Estimated by a model fitted to DFT

* o-hafnium oxide (space group Pca2_1), C_{O}-Cu_{i} associate: estimated HSE06 (remark: shallow levels aren't counted) transition level above valence band (-1/-3) 5.41 eV
* diamond cubic Si (space group Fd-3m), Pd on Si's site next to Te on Si's site: ML-estimated HSE06 (remark: shallow levels aren't counted) transition level above valence band (+1/0) 0.69 eV
* zinc-blende ZnS (space group F-43m), interstitial C next to interstitial Fe: ML-HSE06 (remark: shallow levels aren't counted) transition level above valence band (-1/-2) 3.18 eV
* monoclinic ZrO2 (space group P21/c), Cl on O's site next to interstitial Fe: ML-predicted HSE06 (remark: shallow levels aren't counted) transition level above valence band (-1/-2) 5.13 eV
* quartz-type germanium dioxide, Mg_{Ge}-Y_{Ge} associate: ML-estimated HSE06 (remark: shallow levels aren't counted) transition level above valence band (-1/-2) 3.83 eV
* hexagonal lanthanum oxide, Na_{La}-Va_{O} associate: ML-HSE06 (remark: shallow levels aren't counted) transition level above valence band (-2/-4) 5.25 eV
* InGaZnO4 (space group P2/m), Ba on Ga's site next to a vacancy of O, an ordered alloy: ML-estimated HSE06 (remark: shallow levels aren't counted) transition level above valence band (+2/+1) 0.52 eV
* HfZrO4 (space group Pc), K on Zr's site next to Ti on Zr's site, an ordered alloy: ML-predicted HSE06 (remark: shallow levels aren't counted) transition level above valence band (-1/-3) 1.86 eV
* cubic yttrium oxide, Si_{O}-N_{i} associate: estimated HSE06 (remark: shallow levels aren't counted) transition level above valence band (-3/-5) 5.11 eV